Estimated by a model fitted to DFT

With surrogate HSE, we obtain for Na on Hf's site next to Sn on Hf's site in monoclinic HfO2 (P21/c) a pair binding energy (energy released on pairing) for Na_Hf⁰ + Sn_Hf⁰ → (Na_Hf–Sn_Hf)⁰ of 0.31 eV.